ML estimates for known or invented materials:

K3FeO2 [P41212], K migration by the vacancy mechanism, charge: 2, path: the easiest
functional: ML-r2SCAN on a learned potential's paths
migration barrier: 0.24 eV

Sr3Mo2N6 [Imm2, no. 44], N vacancy hopping, ion charge: 2, path: the easiest
functional: ML-r2SCAN on a learned potential's paths
migration barrier: 1.11 eV

Bi2Ti2O7 [P4_12_12, no. 92], Ti vacancy hopping, ion charge: 2, path: the easiest
functional: ML-r2SCAN on a learned potential's paths
migration barrier: 2.17 eV

Hg2OCl [P2/c, no. 13], Hg vacancy hopping, ion charge: 2, path: the easiest
functional: ML-r2SCAN on a learned potential's paths
migration barrier: 0.66 eV

Zr4GeC2 [Cmcm, no. 63], Ge vacancy hopping, path: the easiest
functional: ML-r2SCAN on a learned potential's paths
migration barrier: 2.39 eV

Mg3MoN4 [Pmn2_1, no. 31], Mg diffusing interstitially, ion charge: 2, path: the easiest
functional: ML-r2SCAN on a learned potential's paths
migration barrier: 0.65 eV

Ag3Ge [Pm-3m, no. 221], Ag diffusing interstitially, path: the easiest
functional: ML-r2SCAN on a learned potential's paths
migration barrier: 0.01 eV

MgO [P63mc], Mg migration by the vacancy mechanism, charge: 2, path: the easiest
functional: ML-r2SCAN on a learned potential's paths
migration barrier: 1.23 eV

In2W2O7 [P2_1/c, no. 14], W vacancy hopping, ion charge: 3, path: the easiest
functional: ML-r2SCAN on a learned potential's paths
migration barrier: 2.33 eV

HfPd3 [P63/mmc], Pd migration by the interstitial mechanism, path: the easiest
functional: ML-r2SCAN on a learned potential's paths
migration barrier: 0.42 eV

K3GdSc2O6 [C2/m, no. 12], Sc vacancy hopping, ion charge: 1, path: the easiest
functional: ML-HSE06 on a learned potential's paths
migration barrier: 2.42 eV

SrHfSnS5 [P2_12_12_1, no. 19], Hf vacancy hopping, ion charge: 1, path: the easiest
functional: ML-HSE06 on a learned potential's paths
migration barrier: 1.35 eV

KFeO(CO3) [P2_1/c, no. 14], O vacancy hopping, ion charge: -2, path: the easiest
functional: ML-HSE06 on a learned potential's paths
migration barrier: 0.65 eV

Ba2YSnO6 [Fm-3m], O migration by the vacancy mechanism, path: the easiest
functional: ML-r2SCAN on a learned potential's paths
migration barrier: 0.92 eV

wurtz-stannite Ag2ZnSiS4, Zn diffusing interstitially, ion charge: 2, path: the easiest
functional: ML-HSE06 on a learned potential's paths
migration barrier: 0.50 eV

VO(SO4) [P-1, no. 2], vanadium vacancy hopping, ion charge: 2, path: the easiest
functional: ML-HSE06 on a learned potential's paths
migration barrier: 2.37 eV